Machine-learning estimates, not calculations

Si3N4, interstitial C carrying total charge 0, β-phase; ML-r2SCAN; migration barrier: 1.14 eV
La2O3, Nb interstitial carrying total charge +5, hexagonal; estimated r2SCAN; rate-limiting migration barrier: 1.68 eV